Within ML-r2SCAN, Ca5Ga2 (P2_1/m, no. 11) is found to have a Young's modulus of elasticity of 42.1 GPa.